ML estimates for real and hypothetical materials:

Q: What does ML-HSE06+SOC give for In0.375Ga0.625As0.8125Sb0.1875/GaSb on GaSb(110) (remark: this method failed a lab check)?
A: The conduction band discontinuity ΔE_c (positive if higher in the second layer) is 0.94 eV.